Calculated results with some random noise added

crystal & symmetry & case & functional & remark & result \\
\hline
HfO2 & Pca21 & nearest-neighbour pair of Y on the Hf sublattice and Sr substituting for Hf & approximate HSE06 & the host may rearrange around Sr_Hf–Y_Hf(+1) & +1/0 level relative to the VBM 0.57 eV \\
hexagonal BN & - & substitutional Si on the B site in the first coordination shell of Mg substituting for B & approximate HSE06 & the host may rearrange around Mg_B–Si_B(-1); the host may rearrange around Mg_B–Si_B(-2) & transition level for -1/-2 relative to the VBM 3.96 eV \\
α-Al2O3 & - & Hf on the Al sublattice directly beside a single C atom replacing Al & approximate HSE06 & C_Al–Hf_Al(0) has rearranged away from the named sites & ε(+2/0) − E_V 4.7 eV \\
MgO & Fm-3m & nearest-neighbour pair of Ti substituting for Mg and F at a site normally held by O & approximate HSE06 & - & (+3/+2) level measured from the valence band maximum 2.8 eV \\
diamond & - & first-neighbour pair formed by a single O atom replacing C and the C monovacancy & approximate HSE06 & - & transition level above valence band (+2/+1) 0.5 eV \\
wurtzite AlN & - & Zr-on-Al substitution and the O-on-N substitution on neighbouring sites & approximate HSE06 & - & 0/-1 level, VBM-referenced 4.5 eV \\
bixbyite In2O3 & - & vacancy of In next to a vacancy of O & approximate HSE06 & the host may rearrange around v_In–v_O(+3); the host may rearrange around v_In–v_O(+2) & +3/+2 level relative to the VBM 0.08 eV \\
alpha-quartz SiO2 & - & single Zr atom replacing Si next to substitutional Sn on the Si site & approximate HSE06 & the host may rearrange around Sn_Si–Zr_Si(-1) & E(0/-1) − E_VBM 6.03 eV \\